Properties predicted by machine learning for real and hypothetical materials (not first-principles results)

ML-r2SCAN predicts that TlLiMgSe2 in P3m1, no. 156 has an electron effective mass along [001] of 0.56 m0. ML-r2SCAN+rVV10 predicts that Ba6RhP2Cl3 in C2/m has an electron effective mass along [001] of 1.18 m0. ML-r2SCAN predicts that Sr2Nb2CdO8 in R-3m, no. 166 has an electron effective mass along [001] of 0.66 m0. ML-r2SCAN gives K2TcH9 in P-62m an electron effective mass along [001] of 3.6 m0.